Machine-learning estimates, not calculations

Compound & Symmetry & Case & Method & Result \\
\hline
4H-SiC & - & complex of Be in place of one Si atom and Mn replacing a Si atom & ML-predicted HSE06 & binding energy, neutral complex from neutral partners 1.36 eV \\
wurtzite GaN & P63mc & interstitial Li atom paired with an interstitial vanadium atom & ML-HSE06 & binding energy E_b for neutral pair from neutral constituents (energy cost of separating the pair) 0.51 eV \\
alpha-quartz SiO2 & P3221 & B on Si's site next to Zn on Si's site & estimated HSE06 & energy released by the reaction B_Si(-1) + Zn_Si(-2) → B_Si–Zn_Si(-3) -1.76 eV \\
bixbyite In2O3 & Ia-3 & nickel interstitial beside a Ga_In substitution & estimated HSE06 & binding energy of the neutral pair 0.36 eV \\
zinc-blende GaAs & - & nearest-neighbor pair of a lithium atom at an interstitial site and arsenic replacing a gallium atom & surrogate HSE06 & binding energy for As_Ga(+2) + Li_i(+1) → As_Ga–Li_i(+3) -0.71 eV \\
zincite (ZnO) & - & Li replacing a Zn atom beside a Be_Zn substitution & ML-HSE06 & stabilization energy of the pair in Be_Zn(0) + Li_Zn(0) → Be_Zn–Li_Zn(0) 0.52 eV \\
zinc-blende InP & - & Fe on In's site next to Sn on In's site & ML-estimated HSE06 & binding energy of the 0 complex 0.29 eV \\
molybdenite (MoS2) & P63/mmc & Nb occupying one Mo site as a nearest neighbour of C on the Mo sublattice & ML-HSE06 & binding energy (positive if they attract) (Fermi level at the valence band's top) 0.12 eV \\
diamond cubic Si & Fd-3m & Al_Si-Pd_Si pair & estimated HSE06 & stabilization energy of the pair in Al_Si(-1) + Pd_Si(+1) → Al_Si–Pd_Si(0) 0.91 eV \\
rutile GeO2 & - & As on Ge's site next to Sn on Ge's site & ML-HSE06 & binding energy (positive if they attract) (between neutral defects) 0.03 eV \\
HfZrO4 & Pc & nearest-neighbour configuration of the Li_Hf substitutional defect and N substituting for O, an ordered alloy & surrogate HSE06 & pair binding energy (Li_Hf(-3) + N_O(+1) → Li_Hf–N_O(-2)) 1.15 eV \\
monoclinic HfO2 & P21/c & interstitial Cr atom as a nearest neighbour of a single Te atom replacing O & estimated HSE06 & reaction energy gain for Te_O(0) + Cr_i(-2) → Te_O–Cr_i(-2) 0.86 eV \\
w-AlN & - & Co interstitial with substitutional N on the Al site as its nearest neighbour & ML-HSE06 & reaction energy gain for N_Al(+1) + Co_i(+2) → N_Al–Co_i(+3) 0.49 eV \\
orthorhombic Si2N2O & - & complex of B substituting for Si and interstitial Co & ML-predicted HSE06 & energy lowering upon pairing, B_Si(-1) + Co_i(+1) → B_Si–Co_i(0) 1.42 eV \\
bulk hexagonal BN & - & first-neighbour pair formed by the Cu interstitial and the Na interstitial & surrogate HSE06 & defect-pair binding energy for Cu_i(+1) + Na_i(+1) → Cu_i–Na_i(+2) -0.79 eV \\
rhombohedral LaAlO3 & - & complex of a Lu_Al substitution and substitutional zirconium on the aluminum sublattice & ML-estimated HSE06 & pair binding energy at total charge +1 0.05 eV \\